# Surrogate-model predictions for real and hypothetical materials

a-(SiO2)0.675(P2O5)0.192(Nb2O5)0.132 by ML-r2SCAN meta-GGA (remark: a learned potential made the glass) → DC dielectric constant 6.14
a-Ta8As25Se67 (at.%) by ML-r2SCAN meta-GGA (remark: a learned potential made the glass) → DC dielectric constant 11.8